Learned estimates of DFT results for materials that may not exist (not simulated directly).

ML-DFT-r2SCAN predicts that Zr2Pd2InSb (I-42d) has an ion-clamped dielectric constant of 19.8.
ML-DFT-r2SCAN gives Li3VS4 (I-42m) an ε_∞ (r2SCAN) of 4.56.
ML-DFT-HSE06 gives MnB2C4O16 (P-1) an ion-clamped dielectric constant of 3.09.
ML-DFT-HSE06 gives Mg8Ti13SnAu2O39 (C2) an ion-clamped dielectric constant of 4.36.
ML-DFT-HSE06 predicts that LaInSeS2 (Pnma) has an ion-clamped dielectric constant of 7.92.
ML-DFT-r2SCAN gives Cs6Po2Se (P1) an ε_∞ (r2SCAN) of 3.89.
ML-HSEsol predicts that CsBS2 (Pmna) has an ion-clamped dielectric constant of 3.22.
ML-DFT-r2SCAN predicts that H10C16NClO8 (Cm) has an ε_∞ (r2SCAN) of 2.96.
ML-DFT-r2SCAN predicts that BaYb2Mo4O16 (C2/c) has an ε_∞ (r2SCAN) of 4.05.
ML-DFT-r2SCAN gives In3AsS3 (P-4m2) an ε_∞ (r2SCAN) of 6.91.
ML-DFT-r2SCAN gives LiNb3O8 (Cmcm) an ε_∞ (r2SCAN) of 4.19.
ML-DFT-HSE06 predicts that Cu2GaAlS4 (I-42m) has an ion-clamped dielectric constant of 5.90.